LaP(100) [Fm-3m] deposited on SnNb2O6(100) [C2/c] was studied in ML-r²SCAN+rVV10, where its minimum distance across the interface d_min equals 2.56 Å.
Within ML-r²SCAN+rVV10, PaIr3(111) [Pm-3m] deposited on Si2CN4(100) [Aea2] is found to have a minimum distance across the interface d_min of 2.12 Å.
Within ML-r²SCAN+rVV10, Zr3GeO8(001) [I-42m] deposited on MgGeO3(110) [C2/c] is found to have a minimum distance across the interface d_min of 1.98 Å.
SrTiO3(100) [Pm-3m] deposited on CoAsS(010) [Pca2_1] was studied in ML-r²SCAN+rVV10, where its minimum distance across the interface d_min equals 2.68 Å.
PdSi(011) [Pnma] deposited on YCuS2(001) [Pnma] was studied in ML-r²SCAN+rVV10, where its minimum distance across the interface d_min equals 2.19 Å.
Pa-3 PtAs2(110) on P6/mmm ZrB2(11-20) was studied in ML-r²SCAN+rVV10, where its minimum distance across the interface d_min equals 2.04 Å.
P-3m1 MgCl2(0001) on P63mc BeO(11-20) was studied in ML-r²SCAN+rVV10, where its minimum distance across the interface d_min equals 3.19 Å.
Within ML-r²SCAN+rVV10, YB12(111) [Fm-3m] deposited on AlTi4N3(0001) [P6_3/mmc] is found to have a minimum distance across the interface d_min of 2.21 Å.
Fm-3m LuN(100) on P63/mmc BN(0001), fit 2 was studied in ML-r²SCAN+rVV10, where its minimum distance across the interface d_min equals 3.16 Å.
Sr3GeO(010) [Pnma] deposited on MgP2(001) [P4_32_12] was studied in ML-r²SCAN+rVV10, where its minimum distance across the interface d_min equals 1.91 Å.
Within ML-r²SCAN+rVV10, Si(110) [Fd-3m] deposited on LiNbO3(11-20) [R3c] is found to have a minimum distance across the interface d_min of 1.68 Å.
Ti8C5(01-12) [R-3m] deposited on Sc2S3(001) [Fddd] was studied in ML-r²SCAN+rVV10, where its minimum distance across the interface d_min equals 2.25 Å.
Within ML-r²SCAN+rVV10, ThIr5(0001) [P6/mmm] deposited on GaSb(110) [F-43m] is found to have a minimum distance across the interface d_min of 2.46 Å.
Within ML-r²SCAN+rVV10, Zr2InN(0001) [P6_3/mmc] deposited on Ti3Al(0001) [P6_3/mmc] is found to have a minimum distance across the interface d_min of 2.78 Å.
Within ML-r²SCAN+rVV10, Fm-3m AgBr(111) on F-43m BN(111)B is found to have a minimum distance across the interface d_min of 2.08 Å.
Within ML-r²SCAN+rVV10, Pnma Co2Si(100) on Fm-3m LaMg3(111) is found to have a minimum distance across the interface d_min of 2.44 Å.